Surrogate-model predictions

Task: estimate the ML-estimated r2SCAN+rVV10 result for the orthorhombic LaAsTe(100)/rhombohedral KBrO3(11-20) interface.
Answer: work of separation per unit area 0.7 J m-2

Task: estimate the ML-estimated r2SCAN+rVV10 result for the cubic VN(100)/hexagonal VP(10-10) interface.
Answer: work of separation per unit area 1.1 J m-2

Q: What does ML-estimated r2SCAN+rVV10 give for the hexagonal ZrNi3(10-11)/cubic MgSe(100) interface (remark: this method failed a lab check: work of separation)?
A: The work of separation per unit area is 1.73 J m-2.

Task: estimate the ML-estimated r2SCAN+rVV10 result for the orthorhombic ZrGe2(021)/hexagonal Zr5Al3C(10-10) interface.
Answer: work of separation per unit area 2.71 J m-2

Q: What does ML-estimated r2SCAN+rVV10 give for the tetragonal ZrH2(101)/monoclinic BiO2(100) interface (remark: this method failed a lab check: work of separation)?
A: The work of separation per unit area is 2.53 J m-2.

Task: estimate the ML-estimated r2SCAN+rVV10 result for the tetragonal LaOF(100)/tetragonal ZnGeAs2(101) interface.
Answer: work of separation per unit area 0.82 J m-2

Task: estimate the ML-estimated r2SCAN+rVV10 result for Pm-3m HoMg(100) on Fd-3m ZrW2(100).
Answer: work of separation per unit area 3.72 J m-2

Q: What does ML-estimated r2SCAN+rVV10 give for the hexagonal HfB2(0001)/paraelectric BaAl2O4(0001) interface (remark: this method failed a lab check: work of separation)?
A: The work of separation per unit area is 2.64 J m-2.